Ba₄GeAs₂N₂ (P312, trigonal) by ML-r2SCAN meta-GGA => static dielectric constant 21.5
K₂Al₄O₇ (P-1, triclinic) by ML-DFT (PBEsol) => static dielectric constant 8.6
As₂Te₂Se (R-3m, rhombohedral) by ML-r2SCAN and r2SCAN+rVV10 => static dielectric constant 198
CeTh2O6 (P-3m1) by ML-r2SCAN meta-GGA => static dielectric constant 26.0
MnTlTaO₆ (P4₂nm, tetragonal) by ML-r2SCAN+U and HSE06 => static dielectric constant 27.0
CsHgGeO₃(OH) (P2₁, monoclinic) by ML-r2SCANh => static dielectric constant 7.3
LiBH₄ (P4₂/n, tetragonal) by ML-r2SCAN meta-GGA => static dielectric constant 6.32
NaInTe₂ (I-42d, tetragonal) by ML-r2SCANh => static dielectric constant 8.3
BiNb₃(PSe₄)₆ (R3, rhombohedral) by ML-r2SCAN meta-GGA => static dielectric constant 10.8
cubic Na₂MoO₄ by ML-r2SCAN meta-GGA => static dielectric constant 6.24
Sc₂YTa₂NbO₁₂ (C2/c, monoclinic) by ML-HSEsol => static dielectric constant 27.3
Al₁₁O₁₅N (P1, triclinic) by ML-r2SCANh => static dielectric constant 8.5
In₃ScSb₄ (P-43m, cubic) by ML-r2SCAN and r2SCAN+rVV10 => static dielectric constant 14.7
ScTaO₄ (Cmmm, orthorhombic) by ML-r2SCAN+U, with HSE06's ε∞ => static dielectric constant 48.6
GeSeS3 (C2221) by ML-r2SCAN and r2SCAN+rVV10 => static dielectric constant 6.6
MgNiZrO₄ (P2/c, monoclinic) by ML-r2SCAN+U and HSE06 => static dielectric constant 14.1
LaYTeO₆ (P2/c, monoclinic) by ML-r2SCAN meta-GGA => static dielectric constant 14.7
Sr₂YGaTe₅ (Cmc2₁, orthorhombic) by ML-r2SCAN meta-GGA => static dielectric constant 15.5
Ta₂V₂Pd₃Se₃O₁₉ (P-1, triclinic) by ML-r2SCAN and HSE06 => static dielectric constant 11.4
Sr₄OF₆ (P4₂/nmc, tetragonal) by ML-r2SCAN meta-GGA => static dielectric constant 6.8
Cu3ZnV4O14 (P-1) by ML-r2SCAN meta-GGA => static dielectric constant 10.9
MnSi4P5 (P1) by ML-r2SCAN meta-GGA => static dielectric constant 23.6
Sc₇O₁₃ (P-1, triclinic) by ML-r2SCAN+U and HSE06 => static dielectric constant 16.9
Al₂Zn₄Cd₃Ge₇As₁₆ (Pc, monoclinic) by ML-HSEsol => static dielectric constant 13.2
C14H14ClNO4 (P-1) by ML-r2SCAN meta-GGA => static dielectric constant 4.12
Th₂Tl₉Br₁₀Cl₇ (P-1, triclinic) by ML-r2SCAN and r2SCAN+rVV10 => static dielectric constant 14.6
Ga₁₃Sb₁₂Se₁₃ (P3, trigonal) by ML-r2SCAN and r2SCAN+rVV10 => static dielectric constant 11.0
Sc2SnO5 (P4/m) by ML-r2SCAN meta-GGA => static dielectric constant 12.4
Hg₂BeSe₃ (Cmc2₁, orthorhombic) by ML-r2SCANh => static dielectric constant 15.8
Ca₇H₁₂Cl₂ (P-6, hexagonal) by ML-r2SCAN meta-GGA => static dielectric constant 10.1
La2CuO4 (I4/mmm) by ML-r2SCAN and HSE06 => static dielectric constant 21.1
NaAuP₂ (C2/c, monoclinic) by ML-r2SCAN and r2SCAN+rVV10 => static dielectric constant 14.2